Surrogate-model predictions

{"compound": "TiN(001) on Mo2C(110) (ζ-Fe2N structure)", "method": "surrogate r²SCAN+rVV10", "remark": "this method has passed no lab check, and failed one on pairs that react", "interfacial cleavage energy [J/m2]": 3}
{"compound": "trimolybdenum silicide (110) [Pm-3n]/gallium fluoride (10-14) [R-3c] interface", "method": "surrogate r²SCAN+rVV10", "remark": "this method failed a lab check: work of separation", "work of separation (WoS) [J/m2]": 1.6}
{"compound": "niobium tetratelluride (100) [P4/mcc]/niobium nitride (100) [Fm-3m] interface", "method": "surrogate r²SCAN+rVV10", "work of separation (WoS) [J/m2]": 0.9}
{"compound": "copper (100) [Fm-3m]/copper gallium sulfide (110) [I-42d] interface", "method": "surrogate r²SCAN+rVV10", "remark": "this method failed a lab check: work of separation", "work of separation (WoS) [J/m2]": 1.5}